# Surrogate-model predictions for real and hypothetical materials (not first-principles results)

ML-DFT-r2SCAN run on ScSi/c-BN(110) finished: interfacial energy = 2.47 J/m^2
ML-DFT-r2SCAN run on Cu2PoO4 (I41/a) finished: modulus of elasticity in shear = 60 GPa
ML-r2SCAN+rVV10 run on HfS₃V (C2/m, No. 12) finished: electron effective mass = 0.94 m_0
ML-r2SCAN+rVV10 run on zinc telluride(112̄1) (P6₃mc, No. 186) finished: γ_surf = 0.52 J/m^2
ML-DFT-HSE06 run on Ag2MgGeS4 (Pmn21), (110) surface, from the bulk band edges finished: E_vac − E_VBM = 6.15 eV
ML-r2SCAN+rVV10 with HSE06 band edges run on R3̄m Ba₃As₂O₈(011̄2) covered by P4₂/mnm ZnF₂(100) finished: valence band offset ΔEv (positive if lower in Ba₃As₂O₈) = -1.66 eV
ML-r2SCAN+rVV10 run on PtTe₇Zn₈ (F4̄3m, No. 216) finished: formation energy per atom = -0.43 eV per atom
an ML model of a learned potential run on amorphous Al–Si–Ga–O–N (21.1 at.% Al, 16.4 at.% Si, 1.6 at.% Ga, 48.7 at.% O and 12.2 at.% N) finished: density ρ = 2.80 g/cm3
ML-DFT-r2SCAN run on GdYCu9Te12S3 (P21/m) finished: plasma energy ħω_p = 2.45 eV
ML-r2SCAN+rVV10 with HSE06 band edges run on interface between Ru(0001) and LiF(001) finished: barrier height ΦBn = 6.47 eV
ML-HSE06 + spin-orbit coupling run on GaAs₀.₃₇₅P₀.₆₂₅/Al₀.₈₇₅Ga₀.₁₂₅As interface, coherently strained to (001)-oriented AlAs₀.₇₅P₀.₂₅ (remark: this method failed a lab check) finished: conduction band offset ΔEc (positive if lower in GaAs₀.₃₇₅P₀.₆₂₅) = -0.15 eV
ML-r2SCAN+D4 run on hafnium tritelluride(101) (P2₁/m, No. 11) finished: γ_surf = 0.24 J/m^2
ML-DFT-r2SCAN run on AsGaSeSi (P3̄m1, No. 164) finished: electronic dielectric permittivity εel (r2SCAN meta-GGA) = 8.2
ML-DFT-r2SCAN run on amorphous Al–B–Ga–Ti–O (16.9 at.% Al, 15 at.% B, 4.3 at.% Ga, 3.1 at.% Ti and 60.6 at.% O) (remark: a learned potential made the glass) finished: dielectric constant κ (static) = 7.31
ML-r2SCAN+U+rVV10 run on CaTiO3 (Pm-3m), (001) surface finished: γ_surf = 1.42 J/m^2
ML-r2SCAN+rVV10 run on BaF₄Se₂Sm₂ (I4/mmm, No. 139) finished: bulk elastic modulus = 90 GPa